Provenance: each value below was estimated by a machine-learned model emulating the named method, and none was calculated or measured. Some random noise has been added.

Density functional theory with surrogate r2SCAN puts the work of separation (relaxed, with the impurity staying on whichever surface gives the lower energy) for a film of tungsten(110) on S-terminated Ti2SC(0001) with Al at a dose of 6.8e14 cm^-2 at the interface (remark: not checked against measurements) at 1.7 J m-2.
The dopant segregation energy (positive if the dopant prefers the semiconductor interior to every interface site) for substitutional B on the Si site at the silicon(100) face beneath a layer of palladium diarsenide (relaxed from COD 9012346) (remark: an idealized interface), according to surrogate r2SCAN, is about -0.6 eV.
Surrogate HSE06 puts the overall binding energy for the Bi4V complex in germanium (remark: all defects neutral) at 6.5 eV.
The table lists the surrogate r2SCAN film-substrate work of separation (including relaxation, with the impurity remaining on the surface where it is more stable) for the molybdenum(110)/lithium fluoride (001) interface with Cl at 0.89 monolayer coverage (remark: not checked against measurements) as 0.1 J m-2.
Our surrogate HSE06 estimate of the pair binding energy (isolated defects minus complex) for neutral defects for a complex of a La atom occupying a Ga lattice site and interstitial Hf in monoclinic GaInO4Zn (No. 10, an ordered alloy) is 0.2 eV.
Question: For the BeAu (relaxed from COD 1510595)/silicon(111) interface with one O atom in an interstitial position (remark: an idealized interface), what is the best-site segregation energy in surrogate r2SCAN? Answer: -0.5 eV.
With surrogate r2SCAN, the segregation energy for Ta at an interstitial site at the boundary between silicon(110) and a film of YIn3 (remark: an idealized interface) is -1.8 eV.
Surrogate r2SCAN predicts the dopant segregation energy (positive if the dopant prefers the semiconductor interior to every interface site) for one Bi atom in place of a host Si atom at the silicon(110) face beneath a layer of nickel germanide (remark: an idealized interface) to be about -1.27 eV.
What does surrogate HSE06 give for the total neutral-cluster binding energy of a vacancy with two S and two Zn on neighbouring lattice sites in Ge? 6.4 eV.
Going by surrogate r2SCAN, the relaxed separation energy per unit area for the CuAu(101)/molybdenum dioxide (-101) junction incorporating an amount of N equivalent to 0.44 ML (remark: not checked against measurements) should be about 0.4 J m-2.
Based on surrogate HSE06, the incremental binding energy (separate cluster and interstitial minus the combined complex, all neutral) for a vacancy with one C on neighbouring lattice sites in diamond-cubic Ge (Fd-3m) with the F interstitial attached is estimated at 1.95 eV.
If surrogate r²SCAN+rVV10 is used for scandium oxide (110) coated with antimony(0001), with Al at 1 monolayer coverage at the boundary (remark: this method failed a lab check: a work of adhesion's change between two substrates), the resulting separation energy per unit area (after relaxation, impurity kept on the side that minimizes the energy) is 1.0 J m-2.
The complex binding energy (isolated defects minus complex) for neutral defects that surrogate HSE06 assigns to an Au–S defect pair (Au_i–S_i) in diamond cubic Si is 0.8 eV.
In the surrogate HSE06 description of the Sc interstitial neighboring a P atom occupying a W lattice site (Sc_i–P_W) in 2H-tungsten disulfide, the binding energy (positive if they attract) (between neutral defects) is 1.9 eV.
The relaxed film-substrate work of separation obtained with surrogate r²SCAN+rVV10 for an overlayer of tungsten(110) on lanthanum oxyorthosilicate (-101) with an amount of O equivalent to 0.24 ML at the buried interface (remark: this method failed a lab check: a work of adhesion's change between two substrates) is 1.3 J m-2.
Note on a substitutional N impurity at the O site neighboring a substitutional F impurity at the O site in rutile titanium(IV) oxide: binding energy of the complex (energy cost of separating the pair) for neutral defects with surrogate HSE06 is 2.4 eV.
The entry for the Al3Sc(111)-on-iridium oxide (110) interface carrying 6.7 atoms/nm² of Zr (remark: this method has passed no lab check, and failed one on pairs that react) records the surrogate r²SCAN+rVV10 work of separation as 1.8 J m-2.
For B on the Si sublattice at the plane of contact between a-Dy0.6Hf0.4O1.7 and SiGe3(001) (remark: an idealized interface; a learned potential made the glass), the segregation energy per atom (most stable interface position minus a position inside the semiconductor) expected from surrogate r2SCAN is -0.2 eV.
